{"formula": "BiAl2O4F", "sg": "P31m", "case": "oxygen self-interstitial", "xc": "ML-r²SCAN with HSE06 band edges", "remark": "further charges may be stable", "(0/1+) level relative to the valence band maximum [eV]": 0.9}